Calculated results with some random noise added

approximate HSE predicts that a Cu_{i}-Sc_{Hf} pair in m-HfO2 has a transition level above valence band (+1/0) of 3.04 eV.